This document contains no calculations or measurements, only machine-learned estimates of what each named method would give. Some random noise has been added.

For Pd(111) bonded to α-MoB-type MoB(112) with 2.6e14 Ti atoms per square centimetre in between (remark: not checked against measurements), we find the ML-r2SCAN relaxed work of separation (cost per unit area of detaching the film, with the impurity on the more favourable face) to be 3.2 J/m2.
The ML-r2SCAN+rVV10 work of separation for a film of TiN(001) on HfO2(111) (baddeleyite type) with N at 1/3 monolayer coverage at the interface (remark: this method failed a lab check: a work of adhesion's change between two substrates) is 0.2 J/m2.
For the relaxed work of separation (impurity left on the energetically preferred surface) for B-terminated CuAl2-type Ta2B(001) coated with Nb(110), with an amount of C equivalent to 0.44 ML at the boundary (remark: not checked against measurements), the ML-r2SCAN value is 4.80 J/m2.
The ML-r2SCAN functional places the relaxed separation work for the interface between Rh(111) and calcite-type CaCO3(10-14) containing S at 7.5 atoms per nm² (remark: not checked against measurements) at 0.0 J/m2.
Note on a layer of Cr(110) on a substrate of Co2Si-type Ni2Si(100) with 10.6 atoms of O per square nanometre sandwiched between them (remark: not checked against measurements): film-substrate work of separation (including relaxation, with the impurity remaining on the surface where it is more stable) with ML-r2SCAN is 1.2 J/m2.
The ML-r2SCAN data give the separation energy per unit area (after relaxation, impurity kept on the side that minimizes the energy) for the CuAu(101)/rhombohedral oxyfluoride-type YOF(0001) boundary decorated with O at a coverage of 0.22 ML (remark: not checked against measurements) as 0.3 J/m2.
Estimated work of separation (relaxed, with the impurity staying on whichever surface gives the lower energy) for the interface between W(110) and anti-rutile-type Ti2N(111) containing 13.5 atoms/nm² of H (remark: not checked against measurements) (ML-r2SCAN): 2.4 J/m2.
The work of separation (relaxed, with the impurity staying on whichever surface gives the lower energy) for an interface holding 1.4e15 H atoms per square centimetre between TiN(001) and La-terminated X1 oxyorthosilicate-type La2SiO5(010) (remark: this method failed a lab check: a work of adhesion's change between two substrates), according to ML-r2SCAN+rVV10, is 1.0 J/m2.
Evaluating the relaxed interfacial work of separation for a layer of NiAl(110) on a substrate of Y-terminated aluminium diboride-type YB2(0001) with F at an areal density of 5.3 nm^-2 sandwiched between them (remark: not checked against measurements) with ML-r2SCAN gives 0.62 J/m2.
The work of separation (relaxed, with the impurity staying on whichever surface gives the lower energy) that ML-r2SCAN assigns to an overlayer of NiAl(110) on α-MoB-type WB(112) with an amount of C equivalent to 0.15 ML at the buried interface (remark: not checked against measurements) is about 2.7 J/m2.
The predicted work of separation after relaxation for the Sb(0001)/anti-CdI2-type Ta2C(01-11) stack with 1.4e15 atoms/cm² of Zr between the layers (remark: this method has passed no lab check, and failed one on pairs that react), using ML-r2SCAN+rVV10, is 3.1 J/m2.
If ML-r2SCAN is used for rock salt-type TiN(001) covered first with a sheet density of 1.1e15 F atoms per cm² and then with Mg(0001) (remark: not checked against measurements), the resulting interfacial work of separation (both surfaces relaxed, impurity retained by the one that binds it more strongly) is 0.8 J/m2.
The ML-r2SCAN prediction for the separation energy per unit area (after relaxation, impurity kept on the side that minimizes the energy) of the Ta(110)/wurtzite-type BeO(11-20) junction incorporating H at an areal density of 5.7 nm^-2 (remark: not checked against measurements) is 0.7 J/m2.
Density functional theory with ML-r2SCAN puts the work of separation after relaxation for rock salt-type ZrC(001) coated with Al3Sc(111), with Zr at a dose of 8.3e14 cm^-2 at the boundary (remark: not checked against measurements) at 2.6 J/m2.
For the Sn(100)-on-wurtzite-type GaN(10-10) interface carrying F at 9.6 atoms per nm² (remark: this method failed its lab check), we find the ML-r2SCAN+rVV10 work of separation to be 1.6 J/m2.
For a system consisting of Au(111) on rock salt-type TiN(110) with 5.9 atoms of Cr per square nanometre where the two meet (remark: not checked against measurements), the ML-r2SCAN work of separation (relaxed separated slabs minus the joined interface, per unit area, with the impurity on its preferred side) is about 2.90 J/m2.
The ML-r2SCAN+rVV10 prediction for the relaxed work of separation (impurity left on the energetically preferred surface) of Rh(001) on orthorhombic perovskite-type LaScO3(100) with an amount of O equivalent to 2/3 ML where the two meet (remark: this method failed a lab check: a work of adhesion's change between two substrates) is about 1.9 J/m2.
